# Learned estimates of DFT results (not calculations)

With ML-r2SCAN, we obtain for Sr9Mg3Al6SiAg3 (P-3m1) a C12 of 20 GPa. Calculations on Be2Si2C3 (P42/nmc) with ML-r2SCAN yield a C12 of 84 GPa. Calculations on CaIrPt2 (Pnma) with ML-r2SCAN yield a C12 of 124 GPa. Calculations on NaSr3NbO6 (R-3c) with ML-r2SCAN yield a C12 of 65 GPa. With ML-r2SCAN, we obtain for Sc2Zn2Ti (P-6m2) a C12 of 59 GPa. Calculations on Dy5TlSi2 (I4/mcm) with ML-r2SCAN yield a C12 of 31 GPa. Calculations on Ba14Al3In3Cu6Pt20 (R-3m) with ML-r2SCAN yield a C12 of 52 GPa. Calculations on PdFeIrCu (Pmmm) with ML-r2SCAN yield a C12 of 187 GPa.